These calculated values have been blurred a little, so none is exact

polar orthorhombic HfO2, Al on Hf's site next to Ti on Hf's site | approximate HSE06 | transition level for -2/-3 relative to the VBM 5.31 eV
HfZrO4 (space group Pc), Ga on the Hf sublattice paired with substitutional Mg on the Hf site at nearest-neighbour distance, an ordered alloy | approximate HSE06 (remark: the host may rearrange around Ga_Hf–Mg_Hf(+2); the host may rearrange around Ga_Hf–Mg_Hf(+1)) | transition level above valence band (+2/+1) 0.63 eV
rutile TiO2, V_O-H_i pair | approximate HSE06 (remark: sensitive to the host's soft mode; the atom fills the vacancy) | position of the +1/0 level above the VBM 3.34 eV
θ-Al2O3, aluminum vacancy | approximate HSE06 (remark: v_Al(-3) may not be converged) | position of the -2/-3 level above the VBM 2.61 eV
InGaZnO4 (space group P2/m), nearest-neighbour configuration of the Mg-on-Zn substitution and the In monovacancy, an ordered alloy | approximate HSE06 (remark: the host may rearrange around Mg_Zn–v_In(0); Mg_Zn–v_In(-2) can rearrange into a lower defect; Mg_Zn–v_In can rearrange into a lower defect) | energy of the 0/-2 transition above the valence band top 1.12 eV
4H-SiC, N on C's site next to N on C's site | approximate HSE06 (remark: N_C–N_C(+1) may not be converged) | location of ε(+2/+1) above the valence band edge 3.19 eV
hexagonal GaN, C_N-C_N complex | approximate HSE06 (remark: C_N–C_N(+4) may not be converged; the host may rearrange around C_N–C_N(+4)) | (+4/+2) level measured from the valence band maximum 0.43 eV
2H-WS2 (space group P63/mmc), substitutional carbon on the sulfur sublattice paired with molybdenum in place of one tungsten atom | approximate HSE06 | location of ε(0/-1) above the valence band edge 0.16 eV
bixbyite In2O3, N on the O site beside substitutional Ge on the In sublattice | approximate HSE06 | E(+3/0) − E_VBM 1.78 eV
beta-Si3N4 (space group P63/m), Al_Si substitution paired with germanium substituting for silicon | approximate HSE06 | ε(0/-1) referenced to the valence band edge 0.87 eV
wurtzite AlN, Li_Al substitution beside Li in place of one Al atom | approximate HSE06 (remark: Li_Al–Li_Al can rearrange into a lower defect) | transition level above valence band (-1/-2) 1.69 eV
α-quartz SiO2, Ga replacing a Si atom next to a Ga_Si substitution | approximate HSE06 | ε(-1/-2) above the valence band maximum 2.85 eV
fluorite CaF2, nearest-neighbour configuration of the H_i defect and a single H interstitial | approximate HSE06 | +2/0 ionization level above the VBM 4.22 eV
cubic Y2O3 (space group Ia-3), H at an interstitial site as a nearest neighbour of a single H interstitial | approximate HSE06 | energy of the +2/0 transition above the valence band top 2.52 eV
monoclinic Ga2O3, one Ge atom in place of a host Ga atom with N substituting for O as its nearest neighbour | approximate HSE06 (remark: Ge_Ga–N_O(+5) is lower with its parts further apart; Ge_Ga–N_O(+5) may not be converged; the host may rearrange around Ge_Ga–N_O(+3)) | E(+5/+3) − E_VBM 1.05 eV
cuprite Cu2O, Cl_O-N_O complex | approximate HSE06 (remark: Cl_O–N_O(-1) has rearranged away from the named sites; Cl_O–N_O can rearrange into a lower defect) | ε(0/-1) above the valence band maximum 2.13 eV